# Learned estimates of DFT results for known or invented materials

We ran ML-r2SCAN meta-GGA on Cu$_{25}$Ge$_5$Ta$_{12}$Zr$_{18}$ (space group P6$_3$mc, no. 186) and found that its plasma frequency ω$_p$ is 1.6 eV. We ran ML-r2SCAN+rVV10 on a β-Mo$_2$N(001)/cubic BaS(100) junction, fit 2 (remark: this method failed a lab check) and found that its ideal work of separation (W$_{sep}$) is 1.0 J/m^2. We ran ML-r2SCAN meta-GGA on a (1$\bar{1}$0)-oriented surface of B$_6$C$_4$Hg$_2$Sc$_4$Zr$_5$ (space group P$\bar{1}$, no. 2) and found that its surface formation energy is 1.8 J/m^2. When fcc Ag(100) on cubic Ag$_3$PO$_4$(100) is calculated with ML-r2SCAN+rVV10 with HSE06 band edges (remark: this method failed a lab check), the n-type Schottky barrier height is 0.5 eV. When the (121) surface of Nb2IrB2 (space group Immm) is calculated with ML-RPBE, the energy of hydrogen adsorption with the revised Perdew–Burke–Ernzerhof (RPBE) functional is -0.7 eV. We ran ML-r2SCAN+rVV10 on Au(001) on Pd2Si(11−21) (Fe2P structure) (remark: this method failed a lab check) and found that its separation work is 2.6 J/m^2. When the NaTaO$_3$/KTaO$_3$ heterojunction on a (001) KNbO$_3$ substrate is calculated with an ML model of a dielectric-dependent hybrid + spin-orbit coupling (remark: this method failed a lab check), the conduction band offset ΔE$_c$ (positive if lower in NaTaO$_3$) is -0.3 eV. When Al$_2$O$_3$–HfO$_2$–SiO$_2$–ZrO$_2$ glass (38.9 mol% Al$_2$O$_3$, 29.2 mol% HfO$_2$, 23.6 mol% SiO$_2$, 8.3 mol% ZrO$_2$) is calculated with ML-r2SCAN with HSE06's shift (remark: a learned potential made the glass; this method failed a lab check), the estimated optical band gap (Tauc) is 5.8 eV. When Ga$_6$Mg$_{10}$P$_{16}$Se$_{18}$Si$_9$ (space group R$\bar{3}$m, no. 166) is calculated with ML-r2SCAN+D4, the shear modulus G is 28 GPa. We ran ML-r2SCAN meta-GGA on the (111) surface of SnO2 (space group Fm-3m) (from the bulk band edges) and found that its VBM depth below vacuum is 8.0 eV. When Li-doped hcp-Co at 800 K is calculated with ML-r2SCAN meta-GGA, the GB segregation free energy is -0.2 eV. When LaY4Bi3As4S4 (space group Cm) is calculated with ML-r2SCAN+rVV10, the formation enthalpy is -1.5 eV atom⁻¹. When a Rh contact on β-Ga$_2$O$_3$(100) is calculated with ML-r2SCAN with HSE06 band edges (remark: this method failed a lab check), the n-type Schottky barrier height is 0.7 eV. We ran ML-HSE06 hybrid DFT on a neutral vacant O site (VO) in MgO$_3$Zn$_2$ (space group Cc, no. 9) (O-rich) and found that its defect formation energy is 4.5 eV. We ran an ML model of the study of adsorption in HSE06 (starting from r2SCAN's structures) on a (011)-oriented surface of Au$_3$GaY$_4$ (space group Pmm2, no. 25) and found that its HSE06-calculated hydrogen adsorption energy ΔE_H is -0.8 eV. When Cs$_3$FO$_4$ (space group Immm, no. 71) is calculated with ML-r2SCAN meta-GGA, the average electron effective mass is 6 mₑ.